A fitted model's guesses for materials that may not exist (not calculations):

Ca₁₅Ti₄ScSr₅ (No. 8), neutral Sr vacancy (V_{Sr}), strontium-rich environment | ML-DFT (r2SCAN) | formation energy E_f: 1.1 eV
NiCo₂Te₃O (No. 139), neutral O vacancy (V_{O}), oxygen-rich environment | ML-DFT (r2SCAN) | formation energy E_f: 2.9 eV
In₂Pd₂Ti (No. 59), neutral Pd vacancy (V_{Pd}), palladium-rich environment | ML-DFT (r2SCAN) | formation energy E_f: 1.7 eV
FeCaLiN₂ (No. 12), neutral N vacancy (V_{N}), nitrogen-rich environment | ML-DFT (r2SCAN) | formation energy E_f: 2.2 eV